Properties predicted by machine learning for materials that may not exist

formula  symmetry  case  theory  remark  result
P42/mbc PdSe(001) on Fd-3m Ge(111)  -  -  ML-r2SCAN+rVV10 with HSE06 band edges  -  valence band discontinuity ΔEv (positive if higher in PdSe) -0.66 eV
In₀.₁₈₇₅Ga₀.₈₁₂₅Sb/In₀.₃₁₂₅Al₀.₆₈₇₅As₀.₃₁₂₅Sb₀.₆₈₇₅ on a (001) In₀.₈₇₅Al₀.₁₂₅As substrate  -  -  ML-HSE06 with spin–orbit coupling  this method failed a lab check  valence band discontinuity ΔEv (positive if higher in In₀.₁₈₇₅Ga₀.₈₁₂₅Sb) 0.51 eV
Sr₅Bi₃O₁₂  P1̄, #2  -  ML-r²SCAN  -  predicted band-gap energy 0.00 eV
LaSiF₇  P2₁/m, #11  point defect N_Si, in the growth environment that most promotes this defect  ML-r2SCAN with HSE06 band edges  further charges may be stable  formation energy with the Fermi level at midgap 4.86 eV
ErNi₂C₂  C2/c, #15  -  ML-r²SCAN  -  K0 176 GPa
Ac₃YSc₂O₉(100) surface  P1, #1  from the bulk band edges  ML-HSE06  -  ionisation energy 6.24 eV
FePd₄Cu(010) surface  Cmmm, #65  -  ML-RPBE  -  E_ads(H) from RPBE -0.16 eV
TaTi₂(101̄) surface  P2, #3  -  ML-RPBE  -  E_ads(H) from RPBE -0.92 eV
LiNb₂Si₂AgS₈  Pm, #6  -  ML-HSE06  -  predicted band-gap energy 0.83 eV
Ag₂MgCrF₆  I4/mmm, #139  -  ML-r2SCAN+U  -  E_f -2.46 eV atom⁻¹
amorphous SiO2/HfO2 with an oxide layer of 75% Ca and 25% Ag  -  -  ML-r²SCAN  a learned potential made the glass; this method failed a lab check; the HfO2 is largely crystalline  ΔVt -1.034 V
Os(0001) deposited on TiO2-terminated cubic perovskite-type SrTiO₃(001)  -  -  ML-r2SCAN+rVV10 with HSE06 band edges  -  ΦBn 0.44 eV
melt-quenched amorphous Te-Se-Ge (45 at.% Se and 5 at.% Ge, balance Te)  -  -  ML-r²SCAN  a learned potential made the glass  low-frequency dielectric constant 23.4
Ni₆Cd₂H  P4/mmm, #123  -  ML-r²SCAN  -  modulus of rigidity 60 GPa
Cs₂Cr₂WF₁₆  Amm2, #38  -  ML-r2SCAN+U and HSE06  -  εs 5.32
Imma Zn2SnO4(001) [spinel (100)] on P41212 SiO2(001)  -  -  ML-r2SCAN+rVV10  this method failed a lab check  W_sep 2.24 J m⁻²